Machine-learning estimates, not calculations

{"formula": "TiAl(101) on NiGe(210) (MnP structure)", "xc": "ML-estimated r2SCAN+rVV10", "remark": "this method has passed no lab check, and failed one on pairs that react", "ideal work of separation [J/m^2]": 2.81}
{"formula": "R-3m KDyS2(10-14) on Pnma LaAsTe(001)", "xc": "ML-estimated r2SCAN+rVV10", "ideal work of separation [J/m^2]": 0.76}
{"formula": "film of tetragonal Zr₂Ni(211) on cubic V₃Ge(110)", "xc": "ML-estimated r2SCAN+rVV10", "ideal work of separation [J/m^2]": 4.21}
{"formula": "Fm-3m Ni(111) on P6/mmm ScB2(0001)", "xc": "ML-estimated r2SCAN+rVV10", "ideal work of separation [J/m^2]": 5.42}
{"formula": "film of monoclinic Ir₄Si₅(001) on trigonal Pr₂O₂S(0001)", "xc": "ML-estimated r2SCAN+rVV10", "remark": "this method failed a lab check: work of separation", "ideal work of separation [J/m^2]": 1.58}
{"formula": "film of tetragonal FePd(101) on monoclinic Ta₂O₅(110)", "xc": "ML-estimated r2SCAN+rVV10", "remark": "this method failed a lab check: work of separation", "ideal work of separation [J/m^2]": 1.25}
{"formula": "Pm-3m TbMg(100) on Fd-3m LaPt2(100)", "xc": "ML-estimated r2SCAN+rVV10", "ideal work of separation [J/m^2]": 3.12}
{"formula": "film of hexagonal Sc₅Si₃(101̄0) on hexagonal Hf₅Al₃N(101̄0)", "xc": "ML-estimated r2SCAN+rVV10", "ideal work of separation [J/m^2]": 3.78}
{"formula": "film of cubic YZn(100) on rhombohedral BaGeF₆(011̄2)", "xc": "ML-estimated r2SCAN+rVV10", "remark": "this method failed a lab check: work of separation", "ideal work of separation [J/m^2]": 1.25}
{"formula": "film of hexagonal TaB₂(0001) on tetragonal WSi₂(001)", "xc": "ML-estimated r2SCAN+rVV10", "ideal work of separation [J/m^2]": 4.78}
{"formula": "film of C15 ScNi₂(111) on cubic BAs(110)", "xc": "ML-estimated r2SCAN+rVV10", "remark": "this method failed a lab check: work of separation", "ideal work of separation [J/m^2]": 2.67}
{"formula": "film of Heusler Co₂FeGa(100) on bcc V(100)", "xc": "ML-estimated r2SCAN+rVV10", "ideal work of separation [J/m^2]": 4.96}